compound	space group	theory	ωp [eV]
La2IrScAl	P21/m	ML-DFT (r2SCAN)	2.40
La11Yb6AlCu11	Fm-3m	ML-DFT (r2SCAN)	1.89
LaAl3	Pm-3m	ML-DFT (r2SCAN)	5.56
CrRuP	Pnma	ML-DFT (r2SCAN)	0.98